Machine-learning estimates, not calculations

wurtzite AlN in P63mc, Ge on Al's site next to interstitial Cr
functional: ML-HSE06
complex binding energy for EF at midgap (positive means attraction): -0.51 eV

alpha-alumina, (Liᵢ–P_O) defect complex
functional: estimated HSE06
complex binding energy for neutral pair from neutral constituents (positive means attraction): 5.19 eV